Learned estimates of DFT results (not calculations):

At the ML-r2SCAN level, melt-quenched amorphous Si0.62La0.22Ta0.16OxNy (N/(N+O) = 0.4) (remark: a learned potential made the glass) shows a predicted band gap including tail states of 2.7 eV.
According to ML-r2SCAN, Zn3Cu3Os2 (P-62m) has a predicted E_g of 0.0 eV.
According to ML-r2SCAN+rVV10, monolayer WS2 on Nb(100) has a work of separation without relaxation of 2.0 J/m².
According to ML-r2SCAN, a (116)-oriented ordered Cs1.5Rb1.5Cu2Br6 surface (I4/mmm) has a work function of 5.0 eV.
According to ML-r2SCAN with HSE06 band edges, GaN(0001) with a ScNiSi overlayer (remark: this method failed a lab check) has a barrier height Φ_Bn of 1.0 eV.
According to ML-r2SCAN+rVV10, bilayer In2Se5 (group 15) (remark: this method failed a lab check) has a work of separation of 0.32 J/m².
According to ML-r2SCAN+rVV10, neutral V_Br in Rb6TlBr8 (Fm-3m) (Br-rich) has a formation enthalpy of 1.3 eV.
According to ML-r2SCAN, amorphous W79Y12Be9 oxynitride with 32% N (remark: a learned potential made the glass) has a static dielectric constant ε_0 of 16.
According to ML-r2SCAN, an Ir3V/a-HfO2 stack (remark: a learned potential made the glass; this method failed a lab check) has an effective work function of the metal on the dielectric of 4.5 eV.
At the ML-HSE06 level, the (001) surface plane of CaMoO4 (calcium molybdenum oxide) (I4_1/a) (from the bulk band edges) shows an E_vac − E_VBM of 8.6 eV.
According to ML-r2SCAN, a (001)-oriented ThY2V9 surface (P2_12_12) has a work function of 3.1 eV.
According to ML-r2SCAN, amorphous Si79B14Mg7 oxynitride with 31% N (remark: a learned potential made the glass) has a static dielectric constant ε_0 of 5.3.
According to ML-r2SCAN, melt-quenched amorphous Si0.86P0.14OxNy (N/(N+O) = 0.66) (remark: a learned potential made the glass) has a static dielectric constant ε_0 of 7.1.
According to ML-r2SCAN+rVV10, the (010) surface of MgAl4Si3Hg2Se5S (Cm) has a surface energy γ of 0.8 J/m².
According to ML-r2SCAN, a dilute Ti solute in Mn (Im-3m) has a solution energy relative to the elemental solute of -0.4 eV.
According to ML-r2SCAN+rVV10, a Ta(110) (Im-3m)/CuAu(101) (P4/mmm) stack (remark: this method failed a lab check) has a work of separation of 4.0 J/m².